| compound | space group | theory | Debye characteristic temperature [K] |
|---|---|---|---|
| Ru2WCo | P4/mmm | ML-r²SCAN | 475 |
| Fe4BiAsP2 | P-6m2 | ML-r²SCAN | 333 |
| Ni2FeSn3(AsO4)6 | R3 | ML-r²SCAN+U | 450 |
| Pr2Mn2I | P63/mmc | ML-r²SCAN+rVV10 | 231 |
| Er3Au3Sb4 | I-43d | ML-r²SCAN | 227 |
| Y3Co8Ag | R3m | ML-r²SCAN | 254 |
| Na2Fe3(P2O7)2 | P21/c | ML-r²SCAN+U | 507 |
| MoRh4 | I4/m | ML-r²SCAN | 502 |